# Estimates from a network trained on simulations for real and hypothetical materials (not simulated directly)

ML-r²SCAN predicts that Mg₈Ag₂Sn (C2/m) has a rigidity modulus of 21 GPa.